Read every value below as a machine-learned estimate of what the stated method would give, not as a calculation or measurement. Some random noise has been added.

The surrogate r2SCAN segregation energy (dopant energy at the best interface site minus that inside the semiconductor) for Sb at a site normally held by Ge at an interface site in the Sr/Ge(111) stack (remark: an idealized interface) is about -0.9 eV.
As for an interstitial Hf atom at the plane of contact between YIn3 (relaxed from COD 1539399) and Ge(111) (remark: an idealized interface), the interface segregation energy with surrogate r2SCAN comes out at about -2.33 eV.
Estimated relaxed separation work (lower of the values for leaving the impurity on the film or on the substrate) for an interface holding N at 2/3 monolayer coverage between Ta(110) and TiN(110) (rock salt structure) (remark: not checked against measurements) (surrogate r2SCAN): 2.6 J/m2.
The surrogate r2SCAN number for the relaxed interfacial work of separation of Si-ended V3Si(111) (A15 structure) covered first with a sheet density of 9.7e14 Mn atoms per cm² and then with Ag(111) (remark: not checked against measurements) is 2.0 J/m².
For wurtzite BeO containing Si on the O sublattice and one Cu atom in an interstitial position as nearest neighbours, the pairing energy (isolated neutral defects minus neutral pair, positive if bound) expected from surrogate HSE06 is 5.17 eV.
For a system consisting of Pt(001) on berlinite-type GaPO4(01-12) with an amount of O equivalent to 0.53 ML between them (remark: not checked against measurements), the surrogate r2SCAN relaxed work of separation is about 0.1 J/m2.
For a single Se atom replacing O paired with an extra Pd atom between lattice sites at nearest-neighbour distance in CeO2, we find the surrogate HSE06 neutral-pair binding energy to be 0.21 eV.
Here the work of separation after relaxation for Mo(110) bonded to LaScO3(100) (orthorhombic perovskite structure) with O at a dose of 2.2e14 cm^-2 in between (remark: this method failed a lab check: a work of adhesion's change between two substrates) is given by surrogate r2SCAN+rVV10 as 2.2 J/m2.
The surrogate HSE06 number for the binding energy (drop in energy from two distant neutral defects to one neutral pair) of the Ta_Si substitutional defect as a nearest neighbour of a single F interstitial in 3C-SiC is 2.47 eV.
For an interstitial Na atom held at the B2V complex in Si, the trap binding energy (last interstitial only, all species neutral, positive if trapped) at the surrogate HSE06 level of theory is 3.3 eV.
The entry for one Ru atom in an interstitial position at the boundary between SiGe(001) and a film of LaSi (remark: an idealized interface) records the surrogate r2SCAN segregation energy (minimum dopant energy over interface sites minus its energy within the semiconductor) as -2.72 eV.
In this work, the pair binding energy (energy of the isolated neutral defects minus that of the neutral pair) for SiGe, ordered as zinc blende (the real alloy is random) with As occupying one Si site sitting right next to one Ta atom in an interstitial position at the surrogate HSE06 level is about 0.1 eV.
Applied to substitutional Fe on the Ge site adjacent to Sr on the Si sublattice in SiGe, ordered as zinc blende (the real alloy is random), surrogate HSE06 gives the pair dissociation energy (energy needed to split the neutral pair into isolated neutral defects) as about 1.92 eV.
The surrogate HSE06 value of the pair binding energy (energy of the isolated neutral defects minus that of the neutral pair) for one H atom in an interstitial position with one Nb atom in an interstitial position as its nearest neighbour in Cu2O is 1.4 eV.
Property: pairing energy (isolated neutral defects minus neutral pair, positive if bound); system: the nearest-neighbour configuration of one W atom in an interstitial position and one Li atom in place of a host Si atom in SiGe (F-43m); surrogate HSE06 value: 1.8 eV.
With the surrogate r2SCAN functional, the dopant segregation energy (positive if the dopant prefers the semiconductor interior to every interface site) for one B atom in an interstitial position placed at the La2Ni3-on-Si(110) interface (remark: an idealized interface) works out to -3.77 eV.
Method: surrogate HSE06; property: pairing energy (isolated neutral defects minus neutral pair, positive if bound); structure: Ge containing substitutional S and Ti on a host lattice site as nearest neighbours; value: 1.7 eV.
We consider Si substituting for O next to H at a site normally held by O in wurtzite ZnO, for which the surrogate HSE06 association energy (energy released on pairing, with all species neutral) is 0.2 eV.
